Estimates, from a fitted model

For each compound: ML-estimated band gap [eV]; ML-estimated enthalpy of formation [eV/atom]
EuHg0.7Zn0.3GeSe4 = 2.01 -0.97
Si4As4Ir = 1.38 -0.35
Tl1.9Rb0.1O3 = 2.29 -0.85
Y3TlTiSe7 = 0.85 -1.66
Lu₀.₂₂Nd₀.₇₈VO₄ = 3.56 -3.15
TlTbZnTe3 = 1.17 -0.93
Al₀.₆₈Ga₀.₃₂P = 2.43 -0.70
Zn₀.₆₂Hg₀.₃₈Te = 0.91 -0.40
Sm₀.₆Tb₀.₄SeVO₃ (Pnma) = 1.78 -2.70
Cu₆Nd₂Rb₂Te₉ = 0.64 -0.75
BeRbSb = 1.38 -0.31
Ru₀.₈Os₀.₂O₂ = 0.42 -1.09
Al₀.₀₉Ga₁.₉₁O₃ = 5.05 -2.31
Ce₀.₉₄Zr₀.₀₆S₂ = 1.79 -2.13
Tb₁.₇₂Ba₀.₂₈CuO₄ = 1.81 -2.91
Sm₃KS₅ = 2.39 -2.23
Fe₂O₇Se₂ = 2.45 -1.24
Ca₁₂Ge₁₇B₈O₅₈ = 5.46 -2.58
Fe₁.₉₄Sc₀.₀₆O₃ = 2.15 -1.77
Cu2ZnGe0.7Si0.3S4 = 2.31 -0.61
GaAs₀.₀₂N₀.₉₈ = 3.04 -0.71
LiGa0.98In0.02S2 = 3.97 -1.23
InP2Rb3Se8 = 2.20 -0.80
In₂V₃BO₁₂ = 2.93 -2.27